Estimates from a network trained on simulations for real and hypothetical materials (not simulated directly):

Calculations on tetragonal copper aluminum disulfide (110) contacted by hexagonal Ti₂GaC(0001) with ML-r²SCAN+rVV10 with HSE06 band edges (remark: this method failed a lab check) yield an E_c − E_F at the interface of 1.01 eV.

Calculations on the Si self-interstitial (Siᵢ) in MgAl₂SiC₃ (No. 186) (at the chemical potential limit most favorable to the defect) with ML-r²SCAN with HSE06 band edges (remark: further charges may be stable) yield a defect formation enthalpy with the Fermi energy at midgap of 5.14 eV.

Calculations on NbGa₅Al₂ (No. 12) with ML-r²SCAN yield a bulk elastic modulus of 93 GPa.

With ML-r²SCAN, we obtain for Sr3DyCu3SiP4 (P-6m2) (remark: 4f levels left out) a predicted band gap of 0.00 eV.